Surrogate-model predictions

We ran ML-HSE06 on a nearest-neighbor pair of Mg replacing a Si atom and La replacing a Si atom in β-Si3N4 (remark: shallow levels aren't counted) and found that its thermodynamic charge transition level (+1/0) from the valence band is 0.55 eV.
We ran surrogate HSE06 on Cu on Zr's site next to interstitial Na in Hf0.5Zr0.5O2 in hafnia's polar orthorhombic form, with Hf and Zr in alternate (001) planes and found that its energy gain upon Cu_Zr(-2) + Na_i(+1) → Cu_Zr–Na_i(-1) is 1.16 eV.
We ran ML-predicted hybrid DFT (HSE06) on vanadium replacing C adjacent to a H interstitial in 4H-SiC (space group P6_3mc) and found that its pair binding energy (vanadium(C)^• + H(i)′ ⇌ (vanadium(C)-H(i))^×, positive if bound) is 1.61 eV.
We ran ML-estimated HSE06 on one S atom in place of a host P atom as a nearest neighbour of the Zr_Ga substitutional defect in zinc-blende GaP (space group F-43m) and found that its charge-conserving binding energy for S_P(+1) + Zr_Ga(+1) → S_P–Zr_Ga(+2) is -0.32 eV.
We ran ML-estimated HSE06 on the Te-on-As substitution and a single Ta atom replacing Ga side by side in zinc-blende GaAs and found that its binding energy (positive if they attract) (Fermi level at the valence band's top) is -0.75 eV.
When S at an O site beside N in place of one O atom in quartz-type GeO2 is calculated with surrogate HSE06, the energy gain upon N_O(+1) + S_O(+2) → N_O–S_O(+3) is 1.27 eV.
When the nearest-neighbour pair of P on the N sublattice and the Al monovacancy in wurtzite AlN (space group P63mc) is calculated with ML-HSE06, the stabilization energy of the pair in P_N(+3) + v_Al(+1) → P_N–v_Al(+4) is 6.57 eV.
We ran ML-estimated HSE06 on a single Si vacancy in the first coordination shell of a single Hf atom replacing Si in Si-I and found that its pair binding energy (Hf_Si(0) + v_Si(-2) → Hf_Si–v_Si(-2)) is 1.88 eV.
We ran ML-predicted r2SCAN on interstitial hafnium diffusion in BeO (space group P63mc) (wurtzite, charge +4) and found that its migration barrier is 2.69 eV.
We ran estimated r2SCAN on the P interstitial with charge +1 in ZnSe (space group F-43m) (zinc-blende) and found that its migration barrier is 0.72 eV.
When substitutional yttrium on the aluminum sublattice next to interstitial fluorine in alpha-Al2O3 (space group R-3c) is calculated with ML-estimated HSE06 (remark: shallow levels aren't counted), the +1/0 thermodynamic level (from VBM) is 0.77 eV.
We ran surrogate HSE06 on a complex of Mo in place of one Hf atom and a vacant O site in polar orthorhombic HfO2 (space group Pca21) (remark: shallow levels aren't counted) and found that its transition level for +1/0 relative to the VBM is 3.62 eV.